Estimated by a model fitted to DFT

## indium gallium zinc oxide (space group #10), vacancy-O pair (Va_In–O_Ga), atomically ordered alloy
ML-HSE06 hybrid DFT results
association energy for (O_Ga–Va_In)′′ from O_Ga^• + Va_In′′′ (energy released on pairing): 1.35 eV

## wurtzite aluminium nitride (space group #186), Ti-Ga pair (Ti_Al–Ga_N)
estimated HSE06 hybrid DFT results
remark: shallow levels aren't counted
transition level (3+/4+) above Ev: 0.37 eV

## zinc blende cadmium(II) telluride (space group #216), Sb interstitial migration, doubly positive
ML-estimated HSE06 hybrid DFT results
migration barrier: 0.82 eV

## zinc blende indium monophosphide (space group #216), Va_In-mediated Mn_In diffusion, singly positive
ML-HSE06 hybrid DFT results
migration barrier: 2.14 eV

## 4H-carborundum, Pt-B pair (Pt_C–B_C)
ML-estimated HSE06 hybrid DFT results
association energy for (B_C–Pt_C)^•• from B_C^× + Pt_C^•• (energy released on pairing): 1.2 eV

## tungstenite (tungsten(IV) sulfide) (space group #194), N-F pair (N_i–F_i)
surrogate HSE06 hybrid DFT results
association energy for (F_i–N_i)^× from F_i′ + N_i^• (energy released on pairing): 1.06 eV

## hafnon (hafnium(IV) silicate), C-vacancy pair (C_i–Va_Hf)
surrogate HSE06 hybrid DFT results
association energy for (Va_Hf–C_i)′′′′ from Va_Hf′′′′ + C_i^× (energy released on pairing): 1.74 eV

## zinc blende gallium monoarsenide (space group #216), Br interstitial migration, triply positive
ML-estimated r2SCAN meta-GGA results
migration barrier: 1.61 eV

## alpha-beryllium monoxide, Cl-Nb pair (Cl_i–Nb_Be)
ML-HSE06 hybrid DFT results
remark: shallow levels aren't counted
double acceptor level (2-/-) below Ec: 1.57 eV

## gallium(III) antimonide-I, vacancy-Hf pair (Va_Ga–Hf_Ga)
ML-HSE06 hybrid DFT results
remark: shallow levels aren't counted
acceptor level (-/0) above Ev: 0.1 eV

## MgO (space group Fm-3m), Al on Mg's site next to S on O's site
surrogate HSE06 hybrid DFT results
association energy for neutral defects (energy released on pairing): 0.26 eV

## elemental silicon-I, Mn-Cl pair (Mn_i–Cl_i)
estimated HSE06 hybrid DFT results
remark: shallow levels aren't counted
double donor level (+/2+) above Ev: 0.51 eV

## bixbyite diindium trioxide, Ca-Al pair (Ca_In–Al_In)
estimated HSE06 hybrid DFT results
remark: shallow levels aren't counted
donor level (0/+) above Ev: 0.5 eV

## fcc metallic silver (space group #225), Va_Ag-mediated Re_Ag diffusion
ML-estimated r2SCAN meta-GGA results
migration barrier: 1.04 eV

## β-gallium sesquioxide (space group #12), vacancy-K pair (Va_Ga–K_Ga)
ML-HSE06 hybrid DFT results
association energy for (K_Ga–Va_Ga)^× from K_Ga′ + Va_Ga^• (energy released on pairing): 2.7 eV

## zinc blende Si0.5Ge0.5 (space group #216), Ni-Ga pair (Ni_i–Ga_Si), atomically ordered alloy
ML-HSE06 hybrid DFT results
remark: shallow levels aren't counted
donor level (0/+) above Ev: 0.06 eV